Neural-network predictions for real and hypothetical materials (not first-principles results).

| crystal | space group | theory | birefringence at 589 nm |
|---|---|---|---|
| ScBi2O4Br | P4/mmm | ML-r2SCAN shifted to the HSE06 gap | 0.098 |
| HfZn4Ni2O14 | R-3m | ML-r2SCAN+U shifted to the HSE06 gap | 0.194 |
| YNa2InS4 | Imma | ML-r2SCAN shifted to the HSE06 gap | 0.091 |
| ScNb(AsO<sub>4</sub>)<sub>2</sub>(SO<sub>4</sub>) | Cc, No. 9 | ML-r2SCAN shifted to the HSE06 gap | 0.032 |
| K<sub>4</sub>Mn<sub>3</sub>Fe<sub>8</sub>SnBr<sub>32</sub> | C2/c, No. 15 | ML-r2SCAN+U+rVV10 shifted to the HSE06 gap | 0.069 |
| ScGaN<sub>2</sub> | Pmn2<sub>1</sub>, No. 31 | ML-r2SCAN shifted to the HSE06 gap | 0.068 |
| C6Li4N2O4 | P21/c | ML-r2SCAN+rVV10 shifted to the HSE06 gap | 0.52 |
| CaCu<sub>2</sub>HfS<sub>4</sub> | I222, No. 23 | ML-r2SCAN shifted to the HSE06 gap | 0.142 |
| Ra3CeFe2S8 | P-3m1, #164 | ML-r2SCAN+U shifted to the HSE06 gap | 0.36 |
| C12H11N3SeS | P-1 | ML-r2SCAN+rVV10 shifted to the HSE06 gap | 0.58 |
| Mg<sub>4</sub>Sn<sub>3</sub>MoO<sub>12</sub> | I4/mmm, No. 139 | ML-r2SCAN+U shifted to the HSE06 gap | 0.050 |
| RbGaCl<sub>4</sub> | Pnma, No. 62 | ML-r2SCAN+rVV10 shifted to the HSE06 gap | 0.0104 |
| Na<sub>2</sub>ZrW<sub>3</sub>Se<sub>12</sub> | C2/c, No. 15 | ML-r2SCAN shifted to the HSE06 gap | 0.56 |
| Pb<sub>2</sub>MoNbO<sub>6</sub> | I4mm, No. 107 | ML-r2SCAN+U shifted to the HSE06 gap | 0.137 |
| RbS<sub>2</sub>IO<sub>8</sub> | C2/m, No. 12 | ML-r2SCAN shifted to the HSE06 gap | 0.28 |
| NaPuW2H8 | I-4 | ML-r2SCAN shifted to the HSE06 gap | 0.28 |